Estimated by a model fitted to DFT

crystal; space group; case; method; result
hexagonal boron nitride; -; vacancy–Mg complex (V_N–Mg_B); estimated HSE; pairing energy (Mg_B⁰ + V_N⁺¹ → (Mg_B-V_N)⁺¹, positive = bound) 3.79 eV
CuAu-type In₀.₅Ga₀.₅As; -; Re–Lu complex (Re_In–Lu_Ga), ordered arrangement of the alloy atoms; surrogate HSE; pairing energy (EF = Ev + Eg/2, positive = bound) 0.14 eV
zincblende gallium arsenide; -; W–O complex (W_Ga–O_As); ML-HSE; pairing energy (O_As⁻¹ + W_Ga⁰ → (O_As-W_Ga)⁻¹, positive = bound) 1.04 eV
zincite (zinc oxide); -; Li–Mo complex (Liᵢ–Mo_Zn); ML-HSE; pairing energy (Mo_Zn⁺³ + Liᵢ⁺¹ → (Mo_Zn-Liᵢ)⁺⁴, positive = bound) -1.44 eV
bixbyite indium oxide; -; Ti–Ti complex (Ti_In–Ti_In); ML-HSE; pairing energy (Ti_In⁺¹ + Ti_In⁺¹ → (Ti_In-Ti_In)⁺², positive = bound) -0.25 eV
β-silicon nitride; -; O–Ca complex (Oᵢ–Ca_Si); ML-predicted HSE; pairing energy (neutral pair from neutral constituents, positive = bound) 1.66 eV
theta-alumina; -; K–Y complex (Kᵢ–Y_Al); ML-HSE; pairing energy (Y_Al⁰ + Kᵢ⁻¹ → (Y_Al-Kᵢ)⁻¹, positive = bound) 0.62 eV
rhombohedral perovskite lanthanum aluminate; -; lanthanum divacancy (V_La–V_La); ML-predicted HSE; pairing energy (V_La⁻³ + V_La⁻² → (V_La-V_La)⁻⁵, positive = bound) -0.51 eV
monoclinic gallium oxide; -; Mn–C complex (Mnᵢ–Cᵢ); ML-predicted HSE; pairing energy (Cᵢ⁺¹ + Mnᵢ⁺¹ → (Cᵢ-Mnᵢ)⁺², positive = bound) 0.21 eV
C; Fd-3m; S on C's site next to Ti on C's site; ML-predicted HSE; pairing energy (n-type limit, EF = Ec, positive = bound) 2.09 eV
2H-tungsten diselenide; P6₃/mmc, hexagonal; F–Ni complex (Fᵢ–Ni_W); ML-predicted HSE; pairing energy (neutral pair from neutral constituents, positive = bound) 0.17 eV
α-quartz silica; P3₂21, trigonal; F–As complex (F_O–As_O); ML-estimated HSE; pairing energy (neutral pair from neutral constituents, positive = bound) 4.18 eV